ML estimates (not simulated directly)

Formula & Space group & Functional & Result \\
\hline
Ti$_{6}$Ru$_{6}$SnCe$_{5}$ & P$\bar{6}$2m, #189 & ML-r2SCAN+rVV10 & cohesion energy 5.80 eV/atom \\
CdW$_{2}$Se$_{2}$S$_{4}$ & P3m1, #156 & ML-HSE06 & refractive index anisotropy (Δn) 1.190 \\
Sc6PtBi & F4132 & ML-r²SCAN & volume per atom 22.8 A^3/atom \\
V$_{3}$AlSe$_{4}$ & P6$_{3}$mc, #186 & ML-r2SCAN+rVV10 & E$_{ZPE}$ 35.8 meV per atom \\
ZnFeInO$_{4}$ & P2$_{1}$/m, #11 & ML-r2SCAN+U & predicted minimum direct energy gap 2.14 eV \\
CoHfAsO6 & I4/mmm & ML-r2SCAN+U & bulk modulus under hydrostatic loading 216 GPa \\
ZnMn$_{2}$GeO$_{6}$ & R3, #146 & ML-r2SCAN+U & electron effective mass along c 2.01 m₀ \\
Cs$_{2}$InGa$_{3}$Sb$_{8}$ & P$\bar{6}$, #174 & ML-r2SCAN+rVV10 & elastic tensor component C$_{44}$ 16.9 GPa \\